Surrogate-model predictions for materials that may not exist (not first-principles results):

* barium iron tungsten oxide Ba5Fe3W2O15 (C2/m): ML-r2SCAN+U (remark: without LO-TO splitting) highest Γ-point phonon frequency 814 cm⁻¹
* Al-Fe-Co-Cu compound AlFe2Co5Cu9 (P4/mmm): ML-DFT-r2SCAN (remark: without LO-TO splitting) highest Γ-point phonon frequency 312 cm⁻¹
* rubidium magnesium molybdenum chloride RbMgMoCl6 (P312): ML-r2SCAN+U (remark: without LO-TO splitting) highest Γ-point phonon frequency 334 cm⁻¹
* CuSO4 (C2/c): ML-DFT-r2SCAN (remark: without LO-TO splitting) highest Γ-point phonon frequency 1185 cm⁻¹
* magnesium indium gallium sulfide MgInGaS4 (P2_1/c): ML-r2SCAN+rVV10 (remark: without LO-TO splitting) highest Γ-point phonon frequency 401 cm⁻¹
* Ti4GeC3 (P63/mmc): ML-DFT-r2SCAN (remark: without LO-TO splitting) highest Γ-point phonon frequency 690 cm⁻¹
* zirconium tantalum carbide Zr2TaC2 (Fddd): ML-DFT-r2SCAN (remark: without LO-TO splitting) highest Γ-point phonon frequency 673 cm⁻¹
* strontium calcium magnesium oxide SrCaMgO3 (C2/m): ML-DFT-r2SCAN (remark: without LO-TO splitting) highest Γ-point phonon frequency 567 cm⁻¹
* Sr4Li4Te2As2S (Cm): ML-r2SCAN+rVV10 (remark: without LO-TO splitting) highest Γ-point phonon frequency 385 cm⁻¹
* magnesium indium fluoride MgIn2F8 (C2/m): ML-r2SCAN+U (remark: without LO-TO splitting) highest Γ-point phonon frequency 599 cm⁻¹
* corundum-type Mg4Nb2O9: ML-DFT-HSE06 (remark: without LO-TO splitting) highest Γ-point phonon frequency 812 cm⁻¹
* CuS2O5 (C2/c): ML-DFT-r2SCAN (remark: without LO-TO splitting) highest Γ-point phonon frequency 1119 cm⁻¹
* SrMoWO6 (Cm): ML-DFT-r2SCAN (remark: without LO-TO splitting) highest Γ-point phonon frequency 831 cm⁻¹
* SrGa2GeO6 (C2/c): ML-r2SCAN0 (remark: without LO-TO splitting) highest Γ-point phonon frequency 904 cm⁻¹
* Ti-Ru-Rh-Pd compound TiRuRhPd (F-43m): ML-DFT-r2SCAN (remark: without LO-TO splitting) highest Γ-point phonon frequency 238 cm⁻¹
* ErPt3 (Pm-3m): ML-DFT-r2SCAN (remark: without LO-TO splitting) highest Γ-point phonon frequency 167 cm⁻¹